Within ML-r2SCAN with HSE06 band edges, a Li_Ca center in Ca-Sn compound Ca2Sn (space group Pnma, no. 62) (in the growth limit that most favours this defect) (remark: further charges may be stable) is found to have a defect formation energy with E_F halfway between the VBM and CBM of 0.03 eV. Within ML-r2SCAN+rVV10 with HSE06 band edges, an Al_Cd center in InCd7Al7Te8As7 (space group R3m, no. 160) (in the growth limit that most favours this defect) (remark: further charges may be stable) is found to have a defect formation energy with E_F halfway between the VBM and CBM of 0.32 eV.